Estimates, from a fitted model

For each compound: ML-estimated bulk modulus [GPa]; ML-estimated Debye characteristic temperature [kelvins]; ML-estimated Young modulus [GPa]; ML-estimated melting point [kelvins]
Rb3Zr2Se11: 21.7, 176, 30.5, 1100
In2Ir2O7: 224, 403, 214, 1700
LaCrAs3: 96, 276, 111, 1500
Sc0.1Y0.9H1.9: 81, 498, 138, 1500
Zn2As4Pd6SeS17: 28.0, 225, 40.3, 910
CeNb2CuBrO7: 81, 347, 106, 1500
K0.56C0.44N0.67: 20.0, 223, 17.8, 630
P4/nmm ZrBiSe: 74, 229, 102, 1500